{"formula": "amorphous S18Se57Si25", "xc": "ML-r²SCAN+rVV10", "remark": "a learned potential made the glass", "Young's modulus [GPa]": 11.3}
{"formula": "amorphous Al0.66Sc0.25Bi0.09O1.5", "xc": "ML-r²SCAN+rVV10", "remark": "a learned potential made the glass", "Young's modulus [GPa]": 132}
{"formula": "amorphous In0.77Sn0.1Al0.09Nb0.04O1.59", "xc": "ML-r²SCAN+rVV10", "remark": "a learned potential made the glass", "Young's modulus [GPa]": 111}
{"formula": "amorphous Ca0.46Si0.36Ga0.09Bi0.09O1.45", "xc": "ML-r²SCAN+rVV10", "remark": "a learned potential made the glass", "Young's modulus [GPa]": 71}
{"formula": "amorphous B43K31Si26 oxide", "xc": "ML-r²SCAN+rVV10", "remark": "a learned potential made the glass", "Young's modulus [GPa]": 28.9}
{"formula": "amorphous As6S12Te82", "xc": "ML-r²SCAN+rVV10", "remark": "a learned potential made the glass", "Young's modulus [GPa]": 18.6}
{"formula": "amorphous Sn57In25Si9Ge9 oxide", "xc": "ML-r²SCAN+rVV10", "remark": "a learned potential made the glass", "Young's modulus [GPa]": 112}
{"formula": "amorphous La63Mg16Ti21", "xc": "ML-DFT (r2SCAN)", "remark": "a learned potential made the glass; the modulus is about 15% above a fully relaxed glass's", "Young's modulus [GPa]": 31.0}
{"formula": "amorphous Al52Hf38Si10 oxynitride with 34% N", "xc": "ML-r²SCAN+rVV10", "remark": "a learned potential made the glass", "Young's modulus [GPa]": 165}
{"formula": "amorphous Ge26Hf8Te50Se16", "xc": "ML-r²SCAN+rVV10", "remark": "a learned potential made the glass", "Young's modulus [GPa]": 23.1}
{"formula": "amorphous Al49Sn42Sr9 oxide", "xc": "ML-r²SCAN+rVV10", "remark": "a learned potential made the glass", "Young's modulus [GPa]": 132}
{"formula": "amorphous Y72Al15Ni13 oxide", "xc": "ML-r²SCAN+rVV10", "remark": "a learned potential made the glass", "Young's modulus [GPa]": 114}
{"formula": "amorphous Si0.52Al0.21Nb0.2Ti0.07O1.995", "xc": "ML-r²SCAN+rVV10", "remark": "a learned potential made the glass", "Young's modulus [GPa]": 69}
{"formula": "amorphous Hf11P5S39Zn45", "xc": "ML-r²SCAN+rVV10", "remark": "a learned potential made the glass", "Young's modulus [GPa]": 65}
{"formula": "amorphous Ta0.75Si0.2B0.05O2.35", "xc": "ML-r²SCAN+rVV10", "remark": "a learned potential made the glass", "Young's modulus [GPa]": 82}
{"formula": "amorphous Zn73Te27 oxide", "xc": "ML-r²SCAN+rVV10", "remark": "a learned potential made the glass", "Young's modulus [GPa]": 68}
{"formula": "amorphous Hf0.57Zr0.34Ti0.06Al0.03O1.985", "xc": "ML-r²SCAN+rVV10", "remark": "a learned potential made the glass", "Young's modulus [GPa]": 144}
{"formula": "amorphous Ge0.6Si0.4O2", "xc": "ML-r²SCAN+rVV10", "remark": "a learned potential made the glass", "Young's modulus [GPa]": 52.1}
{"formula": "amorphous Ge14S51Se27Te8", "xc": "ML-r²SCAN+rVV10", "remark": "a learned potential made the glass", "Young's modulus [GPa]": 12.5}
{"formula": "amorphous Sn33In33Mg25W9 oxide", "xc": "ML-r²SCAN+rVV10", "remark": "a learned potential made the glass", "Young's modulus [GPa]": 111}
{"formula": "amorphous In75Ga18Ge7 oxide", "xc": "ML-r²SCAN+rVV10", "remark": "a learned potential made the glass", "Young's modulus [GPa]": 107}
{"formula": "amorphous Ti0.59Zr0.41O2", "xc": "ML-r²SCAN+rVV10", "remark": "a learned potential made the glass", "Young's modulus [GPa]": 131}
{"formula": "amorphous C oxynitride with 52% N", "xc": "ML-r²SCAN+rVV10", "remark": "a learned potential made the glass", "Young's modulus [GPa]": 52.6}
{"formula": "amorphous C–H (56 at.% C and 44 at.% H, mass density 2.375 g cm⁻³)", "xc": "ML-r²SCAN+rVV10", "remark": "a learned potential made the glass", "Young's modulus [GPa]": 343}
{"formula": "amorphous Si0.57C0.43 (mass density 2.293 g cm⁻³)", "xc": "ML-r²SCAN+rVV10", "remark": "a learned potential made the glass", "Young's modulus [GPa]": 158}
{"formula": "amorphous Co11Ge54N4P31", "xc": "ML-DFT (r2SCAN)", "remark": "a learned potential made the glass; the modulus is about 15% above a fully relaxed glass's", "Young's modulus [GPa]": 85}
{"formula": "amorphous Si–C–N–H (57 at.% Si, 18 at.% C, 9 at.% N and 16 at.% H, mass density 2.066 g cm⁻³)", "xc": "ML-r²SCAN+rVV10", "remark": "a learned potential made the glass", "Young's modulus [GPa]": 97}
{"formula": "amorphous Ge20S28Se52", "xc": "ML-r²SCAN+rVV10", "remark": "a learned potential made the glass", "Young's modulus [GPa]": 12.0}
{"formula": "amorphous As26Ge11Te63", "xc": "ML-r²SCAN+rVV10", "remark": "a learned potential made the glass", "Young's modulus [GPa]": 19.6}
{"formula": "amorphous Mg55Ti27Li18 oxide", "xc": "ML-r²SCAN+rVV10", "remark": "a learned potential made the glass", "Young's modulus [GPa]": 112}
{"formula": "amorphous B18C4Co78", "xc": "ML-DFT (r2SCAN)", "remark": "a learned potential made the glass; the modulus is about 15% above a fully relaxed glass's", "Young's modulus [GPa]": 178}
{"formula": "amorphous Zr0.51Sc0.49O1.755", "xc": "ML-r²SCAN+rVV10", "remark": "a learned potential made the glass", "Young's modulus [GPa]": 141}